# Neural-network predictions for known or invented materials

With ML-r2SCAN, we obtain for tetragonal Pd₃Au₄AgBa₂ (P-4m2) an interband ε2 (1 eV) of 23.9. With ML-r2SCAN, we obtain for Pd12Al3Bi (P4/mmm) an interband ε2 (1 eV) of 34.9. Calculations on hexagonal InNi₂Ba (P6₃/mmc) with ML-r2SCAN yield an interband ε2 (1 eV) of 14.1. With ML-r2SCAN, we obtain for tetragonal Zn₂Ni₂Ba (I4/mmm) an interband ε2 (1 eV) of 31.3. With ML-r2SCAN, we obtain for rhombohedral AlBiAg₂Y₄ (R-3m) an interband ε2 (1 eV) of 24.2. With ML-r2SCAN, we obtain for orthorhombic BiZn₂Au₅ (Immm) an interband ε2 (1 eV) of 54.5. Calculations on tetragonal In₂Cu₂PtPdSc₂ (P-4m2) with ML-r2SCAN yield an interband ε2 (1 eV) of 34.8. With ML-r2SCAN, we obtain for Ba4IrIn3 (Pmm2) an interband ε2 (1 eV) of 20.9. With ML-r2SCAN, we obtain for tetragonal Sc₅Si₂Bi (I4/mcm) an interband ε2 (1 eV) of 22.7. Calculations on orthorhombic Sr₂NaGe₃ (Fddd) with ML-r2SCAN yield an interband ε2 (1 eV) of 11.5. With ML-r2SCAN, we obtain for cubic Ga₃CoSr (Pm-3m) an interband ε2 (1 eV) of 18.9. Calculations on monoclinic Rh₆In₇Mg₁₃La₃ (P2₁/m) with ML-r2SCAN yield an interband ε2 (1 eV) of 38.5. Calculations on tetragonal Ag₄IrRh₃ (P4/mmm) with ML-r2SCAN yield an interband ε2 (1 eV) of 59. Calculations on monoclinic Hf₅Te₆ (C2/m) with ML-r2SCAN+rVV10 yield an interband ε2 (1 eV) of 23.4. Calculations on orthorhombic Ga₅Ag₃ (Cmcm) with ML-r2SCAN yield an interband ε2 (1 eV) of 75. With ML-r2SCAN, we obtain for monoclinic Pt₃PdBa₂ (Cm) an interband ε2 (1 eV) of 20.5.